Compound & Theory & Remark & Electron barrier height [eV] \\
\hline
ZrZn$_2$ on 3C-SiC(110) & ML-r²SCAN with HSE06 band edges & this method failed a lab check & 0.5 \\